Estimates for ideal, clean interfaces

According to ML-r²SCAN+rVV10, P2_1/m TaS3(10-2)/R-3m SrNiF6(11-20) (remark: this method failed a lab check: work of separation) has a work of separation of 0.48 J/m².
At the ML-r²SCAN+rVV10 level, I4/m Ti5Se4(100) on Pm-3m RbAu(110) (remark: this method failed a lab check: work of separation) shows a work of separation of 0.61 J/m².